MgCdSn₂As₄ (I4̄), substitutional S impurity at the As site, in the growth that favours it most
functional: ML-r2SCAN+rVV10 with HSE06 band edges
remark: further charges may be stable
formation energy E_f of the defect with charge +1 for a Fermi level at the top of the valence band: 0.48 eV

Sr5O(PO4)3 (P63/m), at 300 K
functional: ML-DFT (r2SCAN)
volumetric specific heat at constant volume: 2.09 MJ/(m³ K)